Surrogate-model predictions

## CuAu-I ordered InGaAs₂ (space group P-4m2), fluorine-lithium pair (Fᵢ–Li_Ga), an ordered alloy
surrogate HSE06 results
complex binding energy (neutral pair from neutral constituents, positive means attraction): 1.24 eV

## wurtzite AlN (space group P63mc), Sc on Al's site next to Si on N's site
ML-estimated HSE06 results
complex binding energy ((Sc_Al-Si_N)¹⁺ formed from Sc_Al⁰ + Si_N¹⁺, positive means attraction): 0.22 eV

## 4H-SiC (space group P6₃mc), potassium-titanium pair (Kᵢ–Ti_Si)
surrogate HSE06 results
complex binding energy (neutral pair from neutral constituents, positive means attraction): 1.09 eV

## zinc-blende CdTe (space group F-43m), I on Te's site next to interstitial H
ML-predicted HSE06 results
complex binding energy ((I_Te-Hᵢ)⁰ formed from I_Te¹⁺ + Hᵢ¹⁻, positive means attraction): 0.7 eV